TiAl(101) bonded to LiTaO3(11−20) (lithium niobate type) / ML-r2SCAN+rVV10 (remark: this method failed a lab check) / work of separation: 2.1 J/m²
Sn(100) on In2O3(01−12) (corundum structure) / ML-r2SCAN+rVV10 (remark: this method failed a lab check) / work of separation: 1.1 J/m²
CuPd(110) on VN(001) (rock salt structure) / ML-r2SCAN+rVV10 (remark: this method failed a lab check) / work of separation: 2.2 J/m²
Pd(111) on ZrSiO4(101) (zircon structure) / ML-r2SCAN+rVV10 (remark: this method failed a lab check) / work of separation: 1.3 J/m²
Zr(0001) bonded to TaC(110) (rock salt type) / ML-r2SCAN+rVV10 (remark: this method failed a lab check) / work of separation: 5.2 J/m²
TiN(001) bonded to VB(101) (CrB type) / ML-r2SCAN+rVV10 (remark: this method failed a lab check) / work of separation: 2.7 J/m²
Cr(110) bonded to NaTaO3(010) (orthorhombic perovskite type) / ML-r2SCAN+rVV10 (remark: this method failed a lab check) / work of separation: 0.9 J/m²
La(111) bonded to CdF2(111) (fluorite type) / ML-r2SCAN+rVV10 (remark: this method failed a lab check) / work of separation: 2.2 J/m²
Y(0001) bonded to Ti-terminated PbTiO3(100) (tetragonal perovskite type) / ML-r2SCAN+rVV10 (remark: this method failed a lab check) / work of separation: 3.0 J/m²
Ag(001) bonded to Ta3N5(011) (pseudobrookite type) / ML-r2SCAN+rVV10 (remark: this method failed a lab check) / work of separation: 1.0 J/m²
W(110) bonded to RuB2(110) (ruthenium diboride type) / ML-r2SCAN+rVV10 (remark: this method failed a lab check) / work of separation: 5.1 J/m²
Rh(111) bonded to ReB2(11−20) (rhenium diboride type) / ML-r2SCAN+rVV10 (remark: this method failed a lab check) / work of separation: 5.4 J/m²
Al(111) bonded to Sr-terminated SrHfO3(010) (orthorhombic perovskite type) / ML-r2SCAN+rVV10 (remark: this method failed a lab check) / work of separation: 1.0 J/m²
Ru(0001) bonded to W2B(101) (CuAl2 type) / ML-r2SCAN+rVV10 (remark: this method failed a lab check) / work of separation: 5.5 J/m²
Ni(111) on V-ended VB2(0001) (aluminium diboride structure) / ML-r2SCAN+rVV10 (remark: this method failed a lab check) / work of separation: 5.5 J/m²
Ru(0001) bonded to SnO2(110) (rutile type) / ML-r2SCAN+rVV10 (remark: this method failed a lab check) / work of separation: 2.0 J/m²
W(110) bonded to B-terminated VB2(0001) (aluminium diboride type) / ML-r2SCAN+rVV10 (remark: this method failed a lab check) / work of separation: 5.7 J/m²
TiN(001) bonded to NaCl(110) (rock salt type) / ML-r2SCAN+rVV10 (remark: this method failed a lab check) / work of separation: 0.4 J/m²
Tl(0001) bonded to VSi2(0001) (C40 type) / ML-r2SCAN+rVV10 (remark: this method failed a lab check) / work of separation: 1.3 J/m²
Ir(001) bonded to Mo2C(101) (ζ-Fe2N type) / ML-r2SCAN+rVV10 (remark: this method failed a lab check) / work of separation: 5.0 J/m²
CuZn(110) bonded to ZnF2(110) (rutile type) / ML-r2SCAN+rVV10 (remark: this method failed a lab check) / work of separation: 0.6 J/m²
CuPd(110) bonded to IrSi(011) (MnP type) / ML-r2SCAN+rVV10 (remark: this method failed a lab check) / work of separation: 3.4 J/m²
Au(111) bonded to PtSi(111) (MnP type) / ML-r2SCAN+rVV10 (remark: this method failed a lab check) / work of separation: 2.3 J/m²
In(101) bonded to YAlO3(010) (orthorhombic perovskite type) / ML-r2SCAN+rVV10 (remark: this method failed a lab check) / work of separation: 1.4 J/m²